Surrogate-model predictions

Formula & Symmetry & System & Theory & Remark & Result \\
\hline
wurtzite AlN & P63mc & O on N's site next to Y on Al's site & ML-predicted DFT-HSE06 & - & complex binding energy for neutral pair from neutral constituents (positive if bound) 0.92 eV \\
zinc-blende ZnTe & - & F$_{\mathrm{i}}$–H$_{\mathrm{i}}$ pair & ML-estimated DFT-HSE06 & shallow levels aren't counted & trap level E$_{t}$ − E$_{v}$ (2−/0) 1.67 eV \\
bulk 2H-MoS$_{2}$ & - & interstitial W (W$_{\mathrm{i}}$) diffusion, q=0 & ML-estimated DFT-r2SCAN & - & migration barrier 1.42 eV \\
zinc-blende GaAs & F-43m, #216 & In$_{\mathrm{Ga}}$–N$_{\mathrm{i}}$ pair & ML-DFT-HSE06 & - & complex binding energy for (In$_{\mathrm{Ga}}$-N$_{\mathrm{i}}$)$^{-}$ formed from In$_{\mathrm{Ga}}^{0}$ + N$_{\mathrm{i}}^{-}$ (positive if bound) 0.06 eV \\
zinc-blende SiGe & - & Mg$_{\mathrm{Ge}}$–Ni$_{\mathrm{i}}$ pair, an ordered alloy & surrogate DFT-HSE06 & - & complex binding energy for Fermi level at the conduction band minimum (positive if bound) 0.4 eV \\
alpha-Ge & - & In$_{\mathrm{Ge}}$–Si$_{\mathrm{Ge}}$ pair & ML-predicted DFT-HSE06 & - & complex binding energy for neutral pair from neutral constituents (positive if bound) 0 eV \\
monoclinic Hf1 O4 Zr1 & Pc, #7 & Be$_{\mathrm{Zr}}$–Cd$_{\mathrm{Zr}}$ pair, an ordered alloy & ML-predicted DFT-HSE06 & shallow levels aren't counted & trap level E$_{t}$ − E$_{v}$ (2−/−) 1.44 eV \\
bulk 2H-WS$_{2}$ & - & interstitial Re (Re$_{\mathrm{i}}$) diffusion, q=+1 & ML-estimated DFT-r2SCAN & - & migration barrier 1.27 eV \\
orthorhombic Hf1 O2 & Pca2$_{1}$, #29 & K$_{\mathrm{Hf}}$–Cr$_{\mathrm{i}}$ pair & estimated DFT-HSE06 & shallow levels aren't counted & trap level E$_{t}$ − E$_{v}$ (4−/3−) 5.49 eV \\
α-Al2O3 & R-3c & Nb on Al's site next to Sc on Al's site & estimated DFT-HSE06 & shallow levels aren't counted & trap level E$_{t}$ − E$_{v}$ (−/0) 6.82 eV \\
sinoite (Si$_{2}$N$_{2}$O) & - & W$_{\mathrm{Si}}$–C$_{\mathrm{i}}$ pair & ML-predicted DFT-HSE06 & - & complex binding energy for Fermi level in the middle of the gap (positive if bound) 1.83 eV \\
SiC & P63mc & N migration by the vacancy mechanism, 4H, on C's site, paired with a vacancy of C, charge -2 & ML-estimated DFT-r2SCAN & - & migration barrier 3.77 eV \\
hexagonal La$_{2}$O$_{3}$ & - & interstitial Ta (Ta$_{\mathrm{i}}$) diffusion, q=+1 & ML-predicted DFT-HSE06 & - & migration barrier 1.43 eV \\
zinc-blende AlAs & - & interstitial Ca (Ca$_{\mathrm{i}}$) diffusion, q=+2 & ML-estimated DFT-HSE06 & - & migration barrier 1.58 eV \\
monoclinic ZrO$_{2}$ & P2$_{1}$/c, #14 & In$_{\mathrm{Zr}}$–Si$_{\mathrm{Zr}}$ pair & estimated DFT-HSE06 & shallow levels aren't counted & trap level E$_{t}$ − E$_{v}$ (2−/−) 4.99 eV \\
rhombohedral LiTaO$_{3}$ & - & interstitial Mn (Mn$_{\mathrm{i}}$) diffusion, q=+2 & ML-predicted DFT-HSE06 & - & migration barrier 1.53 eV \\